BiSe in P63/mmc
functional: ML-r2SCAN meta-GGA
remark: without LO-TO splitting
highest-frequency Γ mode without LO–TO splitting: 159 cm^-1

ordered In1.25Ga0.75Te5 in I-4, #82
functional: ML-r²SCAN+rVV10
shear modulus μ: 15.4 GPa